Estimates, from a fitted model

For each compound: ML-estimated volume modulus [GPa]; ML-estimated average atomic volume [Å³]; ML-estimated total thermal conductivity [W m⁻¹ K⁻¹]
TaAs0.21P0.79 is 216, 16.0, 13.0
Pr0.92Er0.08MnO3 [Pnma] is 142, 12.1, 2.65
MgO6ISr2 is 130, 12.5, 2.63
Al8Sr3 is 51, 24, 19.9
Be4P6SN12 is 176, 10.7, 23.2
MnInPt2 is 159, 16.2, 39.2
Ni3O6W is 180, 10.3, 5.2
TiV3BiO11 is 80, 13.8, 1.69
Sn3.858Ge0.15P2.92 is 48.4, 23, 12.0
Nb3Ni2 is 210, 15.1, 14.0
AgBr0.99Cl0.01 is 39.3, 24, 0.90
AlVB is 178, 11.0, 33.5
HfTiB2TeO10 is 138, 11.2, 4.63
Eu2Mg3NiAs2O12 is 114, 12.1, 3.65
magnesium bromate (Mg(BrO3)2) is 21.3, 14.6, 2.19
HgSiS7Pb2 is 29.8, 25, 0.66
ScAg3F6 is 58, 14.4, 0.89
VIr2 is 291, 13.9, 28.4
LiEuCr2O8 is 70, 13.4, 2.89
Y8CdTe9S4 is 50.0, 30, 1.08
Na3Co2O4 is 69, 12.6, 4.34
Mo3Se is 191, 15.9, 10.4
Li1.8Na0.2TiGeO5 is 89, 11.1, 3.17
Lu(Ga2Ge)2 is 76, 18.9, 14.2
La3Fe4CuP3O5 is 115, 14.8, 3.31
Sr3TiFe0.7Al0.3O6.76 is 140, 13.0, 2.00
OsF2O is 78, 12.6, 12.1
GdW2 is 156, 19.9, 18.3
Co0.99Fe0.01 is 189, 11.1, 144
Eu2ZnCo2Ni4P6 is 107, 14.8, 11.5
Ta0.3Si0.7 is 192, 14.4, 23.3
NaCeAs4O12 is 71, 13.5, 3.28